# Predictions of a model fitted to DFT for possibly hypothetical materials (not calculations)

ML-r²SCAN run on molybdenum in iridium at 550 K finished: free energy of segregation to grain boundaries = -0.16 eV
ML-r²SCAN run on Y in Rh at 650 K finished: free energy of segregation to grain boundaries = -1.19 eV
ML-r²SCAN run on bismuth in copper at 850 K finished: free energy of segregation to grain boundaries = -1.01 eV
ML-r²SCAN run on tellurium in ruthenium at 750 K finished: free energy of segregation to grain boundaries = -1.00 eV